Cs3InOS2 in #12 by ML-r2SCAN+rVV10 → electron band mass 0.38 m_e
trigonal HfS2(0001) grown on monoclinic TiS3(001) by ML-r2SCAN+rVV10 with HSE06 band edges → valence band step from TiS3 to HfS2 -0.91 eV
Al3Sc(111) on a ZrO2(001) (baddeleyite type) substrate by ML-r2SCAN+rVV10 with HSE06 band edges → electron barrier height 0.93 eV
AsBaFMg in #129, C_As defect by ML-HSE06 (remark: further charges may be stable) → (0/1-) defect level above the top of the valence band 1.17 eV